Learned estimates of DFT results for possibly hypothetical materials:

When CuO(O2) (P1) is calculated with ML-r2SCAN+rVV10, the low-frequency dielectric constant is 8.8.
When Al3V8Zn6Mo16 (I4mm) is calculated with ML-r2SCAN, the B0 is 190 GPa.
We ran ML-HSE06 on F6GaInRb2 (R-3, no. 148) and found that its optical dielectric constant is 2.48.
We ran ML-HSE06 on a-Si23S63Te14 (remark: a learned potential made the glass) and found that its estimated bandgap energy with band tails omitted is 2.60 eV.
We ran ML-r2SCAN on S3Se2SiY6 (C2/m, no. 12) and found that its shear modulus is 53 GPa.
We ran ML-HSE06 on Co on Mg's site in Mg2GaAsN4 (Pmn21) (remark: further charges may be stable) and found that its (0/1−) CTL above the VBM is 3.50 eV.
We ran ML-PBEsol on CoSnCu (P-3m1) and found that its B0 is 143 GPa.
We ran ML-r2SCAN on CrSb5U3 (P63/mcm, no. 193) and found that its unscreened plasma frequency is 2.89 eV.
We ran ML-HSE06 on As5BaSc8Se5 (P2/m, no. 10) and found that its estimated band gap Eg is 0.00 eV.
When Na_i in NaNb3O8 (P21/c, no. 14) is calculated with an ML model of the study of a defect (r2SCAN, against HSE06's band edges, with one trapped carrier's self-interaction removed) (remark: further charges may be stable), the defect formation energy E_f (EF at midgap, most favorable chemical potentials) is -0.80 eV.
When the (0001) surface of Ca5Nb4Se15 (P-3c1) is calculated with ML-r2SCAN+rVV10, the E_vac − E_VBM is 6.22 eV.
When a-B61C18N16H5 (mass density 3.148 g cm⁻³) is calculated with ML-r2SCAN (remark: a learned potential made the glass), the εs is 12.7.
We ran ML-HSE06 on a (001)-oriented Ca3O9Ru2Zn surface (C2/m, no. 12) (from the bulk band edges) and found that its E_vac − E_VBM is 5.66 eV.
We ran ML-r2SCAN on a (101)-oriented Mg4NbO11Ta surface (P-1, no. 2) (from the bulk band edges) and found that its E_vac − E_VBM is 6.73 eV.
We ran ML-r2SCAN on Cu4O3Sr (Cm, no. 8) and found that its low-frequency dielectric constant is 10.5.
We ran ML-r2SCAN on InLaPd2 (P63/mmc, no. 194) and found that its electrical resistivity at 300 K is 22.1 μΩ cm.
We ran ML-r2SCAN on a-Si0.54Y0.37Ti0.09O1.024N0.527 (remark: a learned potential made the glass) and found that its formation energy E_f is -2.60 eV atom⁻¹.
We ran ML-r2SCAN on Ni2Ti2Zn (P4/mbm, no. 127) and found that its shear modulus is 63 GPa.
We ran ML-r2SCAN on BCuNi2 (Pnma, no. 62) and found that its B0 is 222 GPa.
We ran ML-r2SCAN+rVV10 on Al2AsO8Ta (Imm2, no. 44) and found that its average electron effective mass is 0.86 m_e.
When a (112)-oriented RhSn3Sr surface (I4mm, no. 107) is calculated with ML-RPBE, the adsorption energy of CO calculated with the RPBE functional is -1.49 eV.
When AsMg2OPZn2 (Cm, no. 8) (calculated at 300 K) is calculated with ML-r2SCAN, the isotope-pure lattice thermal conductivity (LTC) is 3.2 W m-1 K-1.
We ran ML-r2SCAN on the (001) surface of NbPt4 (C222) and found that its γ_surf is 2.00 J/m2.
We ran ML-HSE06 + SOC on the In0.8125Ga0.1875As0.5P0.5/In0.625Al0.25Ga0.125As0.5P0.5 heterojunction on In0.75Al0.25As(001) (remark: this method failed a lab check) and found that its valence band offset Ev(In0.8125Ga0.1875As0.5P0.5) − Ev(In0.625Al0.25Ga0.125As0.5P0.5) is 0.06 eV.